Estimates, from a fitted model

Columns: ML-estimated E_g [electronvolts]; ML-estimated CTE [10⁻⁶/K]; ML-estimated highest zone-center phonon frequency [cm⁻¹]; ML-estimated total thermal conductivity [W/m·K]; ML-estimated volume per atom [Å³/atom]
Mn₂Bi₀.₈Sb₀.₂O₅, 1.5 8.9 743 2.00 11.50
Ga₄S₁.₈Se₁.₂, 1.6 12.4 332 1.83 21.7
NiNb₂Mn₃O₉, 2.5 8.9 770 2.43 11.28
Ag₀.₉₈Cu₀.₀₂AlGeTe₄, 0.9 10.0 310 1.04 30.0
Sb0.79Bi0.21Br3, 2.7 30.0 217 0.364 34.4
K₀.₁Rb₀.₉Nb₃O₈, 3.6 7.8 1003 1.83 15.04
BSb₀.₁As₀.₉, 1.7 3.9 737 310 14.11
Cu₀.₈₇Ca₀.₁₃O, 1.2 8.9 611 3.39 11.50
Bi₂GdO₄Cl₀.₂₅Br₀.₇₅, 2.3 13.9 539 1.50 17.32
ZrZn₂Se₂O₂, 2.2 10.4 606 2.07 17.62
Ca₀.₉₄Sr₀.₀₆Ce₂S₄, 2.1 12.8 318 1.33 23.6
TiSrSi₃O₉, 4.4 3.2 1103 2.73 12.69
Mg₀.₉₆Hg₀.₀₄CdS₂, 3.4 4.2 356 4.00 23.7
ZnCdGeSe₄, 2.1 9.4 278 1.54 25.2
CrZnDy₂O₆, 2.1 10.1 681 2.41 11.31
Bi₃Ba₄KCl, 0.66 22.4 174 0.64 40.2